| Formula | Space group | Theory | Remark | Result |
|---|---|---|---|---|
| Sr solute in Cu at 900 K | - | ML-r²SCAN | - | Gibbs energy of GB segregation -1.92 eV |
| Ba3 La2 Sb4 | P-1, #2 | ML-r²SCAN | - | r2SCAN high-frequency relative permittivity 11.4 |
| trigonal Pr2O2S(0001)/B1 MgO(100) | - | ML-r2SCAN+rVV10 with HSE06 band edges | 4f levels left out | valence band discontinuity ΔE_v (positive if higher in the film) 0.72 eV |
| Ge0.09375Si0.90625/Si interface, strained to Si (110) | - | ML-HSE06+SOC | this method failed a lab check | conduction band discontinuity ΔE_c (positive if higher in the second layer) -0.02 eV |